These calculated values have been blurred a little, so none is exact

Task: estimate the approximate HSE06 hybrid DFT result for the O–C complex (O_C–C_Si) in 4H-SiC.
Answer: pairing energy (energy cost of separating the pair) for (C_Si-O_C) (q = +2) from C_Si (q = 0) + O_C (q = +2) 1.28 eV

Task: estimate the approximate HSE06 hybrid DFT result for the Cl–Al complex (Cl_S–Al_Zn) in zinc-blende ZnS in F-43m, #216 (remark: Al_Zn–Cl_S(+2) is lower with its parts further apart).
Answer: pairing energy (energy cost of separating the pair) for EF = Ev + Eg/2 -0.27 eV

Q: What does approximate HSE06 hybrid DFT give for the Nb–Al complex (Nb_Sn–Al_Sn) in tetragonal rutile SnO2?
A: The pairing energy (energy cost of separating the pair) for (Al_Sn-Nb_Sn) (q = +1) from Al_Sn (q = 0) + Nb_Sn (q = +1) is -0.05 eV.

Task: estimate the approximate HSE06 hybrid DFT result for Zn on Cu's site next to interstitial H in Cu2O in Pn-3m (remark: the host may rearrange around H_i(-1)).
Answer: pairing energy (energy cost of separating the pair) for n-type limit, EF = Ec 0.35 eV

Q: What does approximate HSE06 hybrid DFT give for the Sn–Li complex (Sn_Ga–Li_Ga) in monoclinic Ga2O3?
A: The pairing energy (energy cost of separating the pair) for (Li_Ga-Sn_Ga) (q = 0) from Li_Ga (q = -1) + Sn_Ga (q = +1) is 1.04 eV.

Task: estimate the approximate HSE06 hybrid DFT result for the H–C complex (H_i–C_As) in cubic BAs in F-43m, #216.
Answer: pairing energy (energy cost of separating the pair) for (C_As-H_i) (q = 0) from C_As (q = -1) + H_i (q = +1) 1.9 eV

Q: What does approximate HSE06 hybrid DFT give for the vacancy–vacancy complex (V_O–V_O) in anatase TiO2 in I4_1/amd, #141?
A: The pairing energy (energy cost of separating the pair) for neutral pair from neutral constituents is 0.12 eV.

Task: estimate the approximate HSE06 hybrid DFT result for the Sr–Nb complex (Sr_Zr–Nb_Zr) in monoclinic ZrO2 in P2_1/c, #14.
Answer: pairing energy (energy cost of separating the pair) for (Nb_Zr-Sr_Zr) (q = -2) from Nb_Zr (q = 0) + Sr_Zr (q = -2) 0.17 eV

Q: What does approximate HSE06 hybrid DFT give for Hf on Si's site next to a vacancy of O in α-quartz SiO2 in P3221?
A: The pairing energy (energy cost of separating the pair) for (Hf_Si-V_O) (q = -1) from Hf_Si (q = 0) + V_O (q = -1) is 0.75 eV.

Task: estimate the approximate HSE06 hybrid DFT result for the Sn–S complex (Sn_C–S_C) in diamond (C) (remark: S_C–Sn_C(0) has rearranged away from the named sites; the host may rearrange around S_C–Sn_C(0); S_C–Sn_C(0) may not be converged).
Answer: pairing energy (energy cost of separating the pair) for (S_C-Sn_C) (q = 0) from S_C (q = 0) + Sn_C (q = 0) 0.12 eV

Task: estimate the approximate HSE06 hybrid DFT result for the H–Ta complex (H_i–Ta_Hf) in monoclinic HfO2.
Answer: pairing energy (energy cost of separating the pair) for (Ta_Hf-H_i) (q = -1) from Ta_Hf (q = 0) + H_i (q = -1) 0.13 eV

Q: What does approximate HSE06 hybrid DFT give for the Si–Li complex (Si_Ga–Li_Ga) in wurtzite GaN?
A: The pairing energy (energy cost of separating the pair) for (Li_Ga-Si_Ga) (q = -1) from Li_Ga (q = -2) + Si_Ga (q = +1) is 0.82 eV.

Task: estimate the approximate HSE06 hybrid DFT result for the Nb–Na complex (Nb_Ti–Na_Sr) in tetragonal SrTiO3 (remark: sensitive to the host's soft mode; the perfect host can distort, which the reference lacks).
Answer: pairing energy (energy cost of separating the pair) for (Na_Sr-Nb_Ti) (q = 0) from Na_Sr (q = -1) + Nb_Ti (q = +1) -0.58 eV

Task: estimate the approximate HSE06 hybrid DFT result for the vacancy–Cl complex (V_Zn–Cl_Te) in ZnTe in F-43m, #216.
Answer: pairing energy (energy cost of separating the pair) for (Cl_Te-V_Zn) (q = -1) from Cl_Te (q = +1) + V_Zn (q = -2) 1.71 eV

Task: estimate the approximate HSE06 hybrid DFT result for the Sb–B complex (Sb_Si–B_Si) in diamond cubic Si.
Answer: pairing energy (energy cost of separating the pair) for (B_Si-Sb_Si) (q = 0) from B_Si (q = -1) + Sb_Si (q = +1) 0.52 eV

Q: What does approximate HSE06 hybrid DFT give for the Mg–Hf complex (Mg_In–Hf_In) in bixbyite In2O3?
A: The pairing energy (energy cost of separating the pair) for (Hf_In-Mg_In) (q = +1) from Hf_In (q = +1) + Mg_In (q = 0) is 0.06 eV.

Task: estimate the approximate HSE06 hybrid DFT result for the vacancy–C complex (V_O–C_N) in Si2N2O in Cmc2_1, #36.
Answer: pairing energy (energy cost of separating the pair) for (C_N-V_O) (q = +2) from C_N (q = 0) + V_O (q = +2) -0.04 eV

Q: What does approximate HSE06 hybrid DFT give for the Si–Al complex (Si_Y–Al_Y) in cubic Y2O3 (remark: some electrons of Al_Y–Si_Y(-2) may be the host's own)?
A: The pairing energy (energy cost of separating the pair) for (Al_Y-Si_Y) (q = -2) from Al_Y (q = -1) + Si_Y (q = -1) is 0.15 eV.

Task: estimate the approximate HSE06 hybrid DFT result for the Zn–Hf complex (Zn_Al–Hf_Al) in alpha-Al2O3.
Answer: pairing energy (energy cost of separating the pair) for neutral pair from neutral constituents 5.98 eV

Task: estimate the approximate HSE06 hybrid DFT result for In on Zn's site next to Sn on Zn's site in wurtzite ZnO in P63mc.
Answer: pairing energy (energy cost of separating the pair) for neutral pair from neutral constituents 0.29 eV

Task: estimate the approximate HSE06 hybrid DFT result for the N–Al complex (N_O–Al_Zr) in ordered Hf0.5Zr0.5O2 in Pc, #7 (ordered alloy phase) (remark: the host may rearrange around Al_Zr–N_O(+4); the host may rearrange around N_O(+5); N_O(+5) may not be converged).
Answer: pairing energy (energy cost of separating the pair) for (Al_Zr-N_O) (q = +4) from Al_Zr (q = -1) + N_O (q = +5) 2.69 eV

Q: What does approximate HSE06 hybrid DFT give for the Mg–Li complex (Mg_Zn–Li_Zn) in InGaZnO4 in P2/m, #10 (ordered alloy phase)?
A: The pairing energy (energy cost of separating the pair) for p-type limit, EF = Ev is 0.26 eV.

Q: What does approximate HSE06 hybrid DFT give for the vacancy–Si complex (V_La–Si_Al) in rhombohedral LaAlO3 (remark: the host may rearrange around Si_Al–v_La(0))?
A: The pairing energy (energy cost of separating the pair) for neutral pair from neutral constituents is 4.89 eV.

Q: What does approximate HSE06 hybrid DFT give for the vacancy–Nb complex (V_S–Nb_Mo) in 2H-MoS2 in P6_3/mmc, #194?
A: The pairing energy (energy cost of separating the pair) for (Nb_Mo-V_S) (q = 0) from Nb_Mo (q = -1) + V_S (q = 0) + h⁺ is 0.33 eV.

Task: estimate the approximate HSE06 hybrid DFT result for B on Si's site next to C on N's site in β-Si3N4 in P63/m.
Answer: pairing energy (energy cost of separating the pair) for (B_Si-C_N) (q = +1) from B_Si (q = 0) + C_N (q = +1) 0.83 eV

Task: estimate the approximate HSE06 hybrid DFT result for the vacancy–N complex (V_Ga–N_P) in zinc-blende GaP in F-43m, #216 (remark: N_P–v_Ga can rearrange into a lower defect; v_Ga can rearrange into a lower defect).
Answer: pairing energy (energy cost of separating the pair) for (N_P-V_Ga) (q = -3) from N_P (q = 0) + V_Ga (q = -3) 0.21 eV

Task: estimate the approximate HSE06 hybrid DFT result for the Ti–Al complex (Ti_Mg–Al_Mg) in MgO in Fm-3m, #225.
Answer: pairing energy (energy cost of separating the pair) for (Al_Mg-Ti_Mg) (q = +2) from Al_Mg (q = +1) + Ti_Mg (q = +1) -0.34 eV

Task: estimate the approximate HSE06 hybrid DFT result for B on Al's site next to C on N's site in wurtzite AlN in P63mc (remark: B_Al–C_N(+5) has rearranged away from the named sites; B_Al–C_N(+5) may not be converged; C_N(+5) may not be converged).
Answer: pairing energy (energy cost of separating the pair) for p-type limit, EF = Ev 2.61 eV

Q: What does approximate HSE06 hybrid DFT give for the vacancy–P complex (V_Ge–P_Si) in zinc-blende Si0.5Ge0.5 in F-43m, #216 (ordered alloy phase) (remark: P_Si–v_Ge(0) can rearrange into a lower defect; P_Si(+1) can rearrange into a lower defect; v_Ge(-1) can rearrange into a lower defect)?
A: The pairing energy (energy cost of separating the pair) for (P_Si-V_Ge) (q = 0) from P_Si (q = +1) + V_Ge (q = -1) is 0.79 eV.

Q: What does approximate HSE06 hybrid DFT give for the vacancy–Be complex (V_Ga–Be_Ga) in zinc-blende GaAs (remark: Be_Ga–v_Ga can rearrange into a lower defect; v_Ga can rearrange into a lower defect)?
A: The pairing energy (energy cost of separating the pair) for (Be_Ga-V_Ga) (q = -3) from Be_Ga (q = -1) + V_Ga (q = -2) is -0.56 eV.

Task: estimate the approximate HSE06 hybrid DFT result for the vacancy–C complex (V_B–C_N) in h-BN in P6_3/mmc, #194 (remark: C_N–v_B(+1) can rearrange into a lower defect; C_N–v_B can rearrange into a lower defect; v_B can rearrange into a lower defect).
Answer: pairing energy (energy cost of separating the pair) for (C_N-V_B) (q = +1) from C_N (q = +1) + V_B (q = 0) 5.53 eV

Q: What does approximate HSE06 hybrid DFT give for In on Zn's site next to a vacancy of Zn in zinc-blende ZnSe in F-43m?
A: The pairing energy (energy cost of separating the pair) for n-type limit, EF = Ec is 0.53 eV.